Surrogate-model predictions

[ML-estimated r2SCAN+rVV10] Co2Si(001)/LaRh2(111) interface: work of separation W_sep = 3.1 J m⁻²